Estimates, from a fitted model

BaAsF7 (RT): ML-estimated volume per atom = 13.8 Å^3